Machine-learning estimates (not first-principles results)

With ML-r²SCAN+rVV10, we obtain for amorphous 39.3La2O3·37ZrO2·8.9Y2O3·14.8SiO2 (remark: a learned potential made the glass) a Young's modulus of 94 GPa.
With ML-r2SCAN, we obtain for amorphous Co83Ta11Cr6 (remark: a learned potential made the glass; the modulus is about 15% above a fully relaxed glass's) a Young's modulus of 163 GPa.
Calculations on amorphous 35.1Y2O3·64.9SrO with ML-r²SCAN+rVV10 (remark: a learned potential made the glass) yield a Young's modulus of 73 GPa.
Calculations on amorphous 56CaO·32SiO2·12GeO2 with ML-r²SCAN+rVV10 (remark: a learned potential made the glass) yield a Young's modulus of 72 GPa.
Calculations on amorphous 38.2Al2O3·24.4B2O3·30.9SiO2·6.5ZnO with ML-r²SCAN+rVV10 (remark: a learned potential made the glass) yield a Young's modulus of 84 GPa.
With ML-r²SCAN+rVV10, we obtain for amorphous Se22In13Si8As57 (remark: a learned potential made the glass) a Young's modulus of 31.1 GPa.
With ML-r²SCAN+rVV10, we obtain for amorphous As35Te40Se25 (remark: a learned potential made the glass) a Young's modulus of 17.4 GPa.
Calculations on amorphous Si0.73P0.19La0.08O0.882N0.782 with ML-r²SCAN+rVV10 (remark: a learned potential made the glass) yield a Young's modulus of 133 GPa.
With ML-r²SCAN+rVV10, we obtain for amorphous 42.7Al2O3·28.2P2O5·29.1SiO2 (remark: a learned potential made the glass) a Young's modulus of 78 GPa.
With ML-r²SCAN+rVV10, we obtain for amorphous Ti51Al49 oxynitride with 40% N (remark: a learned potential made the glass) a Young's modulus of 167 GPa.
With ML-r²SCAN+rVV10, we obtain for amorphous 67Ga2O3·33In2O3 (remark: a learned potential made the glass) a Young's modulus of 115 GPa.
With ML-r²SCAN+rVV10, we obtain for amorphous 79.5SrO·20.5Bi2O3 (remark: a learned potential made the glass) a Young's modulus of 42.9 GPa.
With ML-r²SCAN+rVV10, we obtain for amorphous 63.9HfO2·14.3Ta2O5·10.9Y2O3·10.9La2O3 (remark: a learned potential made the glass) a Young's modulus of 118 GPa.
Calculations on amorphous Si$_{0.67}$B$_{0.33}$O$_x$N$_y$ (N/(N+O) = 0.06) with ML-r²SCAN+rVV10 (remark: a learned potential made the glass) yield a Young's modulus of 55 GPa.
With ML-r²SCAN+rVV10, we obtain for amorphous Sb16Te55Se29 (remark: a learned potential made the glass) a Young's modulus of 19.2 GPa.
With ML-r²SCAN+rVV10, we obtain for amorphous 48.8SiO2·22Y2O3·29.3GeO2 (remark: a learned potential made the glass) a Young's modulus of 83 GPa.
Calculations on amorphous 63.8ZnO·20.2SrO·6.4Al2O3·9.6ZrO2 with ML-r²SCAN+rVV10 (remark: a learned potential made the glass) yield a Young's modulus of 83 GPa.
Calculations on amorphous 80ZrO2·13HfO2·7SiO2 with ML-r²SCAN+rVV10 (remark: a learned potential made the glass) yield a Young's modulus of 137 GPa.
With ML-r2SCAN, we obtain for amorphous Zr51Si12B37 (remark: a learned potential made the glass; the modulus is about 15% above a fully relaxed glass's) a Young's modulus of 158 GPa.
Calculations on amorphous 69.3SiO2·17.6P2O5·13.1B2O3 with ML-r²SCAN+rVV10 (remark: a learned potential made the glass) yield a Young's modulus of 52.7 GPa.
With ML-r²SCAN+rVV10, we obtain for amorphous Al61Ta33Si6 oxide (remark: a learned potential made the glass) a Young's modulus of 121 GPa.
Calculations on amorphous B0.56W0.44O1.266N0.596 with ML-r²SCAN+rVV10 (remark: a learned potential made the glass) yield a Young's modulus of 71 GPa.
With ML-r²SCAN+rVV10, we obtain for amorphous 56.3Al2O3·41.3HfO2·2.4Ta2O5 (remark: a learned potential made the glass) a Young's modulus of 156 GPa.
Calculations on amorphous Zr53Ca27Ir20 with ML-r2SCAN (remark: a learned potential made the glass; the modulus is about 15% above a fully relaxed glass's) yield a Young's modulus of 47.9 GPa.